Machine-learning estimates, not calculations

Calculations on a complex of S substituting for O and the Sr-on-La substitution at nearest-neighbour separation in hexagonal La2O3 with ML-predicted HSE06 yield a binding energy for S_O(+4) + Sr_La(-1) → S_O–Sr_La(+3) of 1 eV. With estimated HSE06, we obtain for substitutional Mg on the Si site as a nearest neighbour of S at a site normally held by C in 4H-SiC a complex binding energy with E_F at the conduction band's bottom of 1.74 eV. With ML-estimated HSE06, we obtain for the Ga_Si-Nb_Si pair in α-quartz SiO2 (P3221) an equilibrium binding energy at the valence band's top of 0.25 eV. Calculations on the C_O-Si_Al complex in theta-Al2O3 (C2/m) with ML-predicted HSE06 yield a binding energy with pair and constituents neutral of 3.98 eV.